Estimates, from a fitted model

compound | ML-estimated bandgap [eV]
Cs4CuSb2Br12 1.22
Cu4ZnCdPb1.9Bi0.1S8 [P-42m, no. 111] 1.07
AsInO 1.03
Ba0.7Cu0.3F2 3.74
CsZn0.13W1.87O6 3.33
Rb0.8Cs3.2HgBr6 3.63
Pr3Mo4O16F 3.47
Zn0.15Ni0.85In2O4 3.06
Mg6Zn3Si3P10 1.90
Ni2Sb2O2Se3 [C2/m, no. 12] 0.80
AgCr0.98S0.02O2 2.59
BiBr0.29I0.71O 1.79
Ca10Si16(Ga2O17)3 6.76
Sn3SbO4F3 3.08
Sr0.3Ba2.7As2 [P42/nmc, no. 137] 1.07
HfNCl0.25F0.75 3.39
Se(TeO3)2 [P21/c, no. 14] 3.63
Ga2Si4HgSe6S6 2.66
P0.85V0.15Se 1.36
Cd2ClS 2.53
Ti0.08Hf0.92Se2 0.92
PbTa2P2O11 3.80
RbSmTeW2O10 3.62
ErNaTe2 2.23
KGa5S8 3.34
Zr0.1CoC0.9N2 2.10
Gd0.2Ce1.8O3 2.76
ordered Mg0.875Cd0.125S [P63mc, no. 186] 4.32
Bi2Se1.67O1.33 0.68
RbDySe2 3.05
Al0.16Ga0.84P 2.30
Sn2I2C6PH18N 2.81